Estimates for ideal, clean interfaces

Task: estimate the ML-predicted r2SCAN+rVV10 result for the CoAl(110)–CaF₂(110) interface (remark: this method failed a lab check: a work of adhesion's change between two substrates).
Answer: W_sep 0.6 J/m²

Q: What does ML-predicted r2SCAN+rVV10 give for the orthorhombic YGe₃(010)/orthorhombic Pt₃Ge₂(001) interface?
A: The W_sep is 2.4 J/m².

Q: What does ML-predicted r2SCAN+rVV10 give for the tetragonal MgSb₂O₆(100)/cubic SnTe(110) interface?
A: The W_sep is 1 J/m².

Q: What does ML-predicted r2SCAN+rVV10 give for the tetragonal In(110)/monoclinic GdTaO₄(001) interface (remark: this method failed a lab check: work of separation)?
A: The W_sep is 0.5 J/m².

Task: estimate the ML-predicted r2SCAN+rVV10 result for the cubic Ti₃AlN(110)/cubic TbZn(110) interface.
Answer: W_sep 3.1 J/m²

Q: What does ML-predicted r2SCAN+rVV10 give for the cubic CoSi(111)/cubic Co₂MnAl(111) interface?
A: The W_sep is 4.6 J/m².

Task: estimate the ML-predicted r2SCAN+rVV10 result for P4/nmm HfSiS(001) on Fm-3m MgS(100) (remark: this method failed a lab check: work of separation).
Answer: W_sep 1.1 J/m²

Task: estimate the ML-predicted r2SCAN+rVV10 result for P21/m NbSe3(001) on Fm-3m Li2Se(110) (remark: this method failed a lab check: work of separation).
Answer: W_sep 0.4 J/m²

Task: estimate the ML-predicted r2SCAN+rVV10 result for the orthorhombic SrBi₂Ta₂O₉(110)/tetragonal GeO₂(110) interface.
Answer: W_sep 1.2 J/m²

Q: What does ML-predicted r2SCAN+rVV10 give for the cubic SrTl(100)/cubic LuPd(110) interface?
A: The W_sep is 1.8 J/m².

Q: What does ML-predicted r2SCAN+rVV10 give for the orthorhombic BeO₂H₂(001)/hexagonal BeO(112̄0) interface?
A: The W_sep is 1.4 J/m².

Q: What does ML-predicted r2SCAN+rVV10 give for the tetragonal WSi₂(001)/orthorhombic KO(010) interface (remark: this method failed a lab check: work of separation)?
A: The W_sep is 2.2 J/m².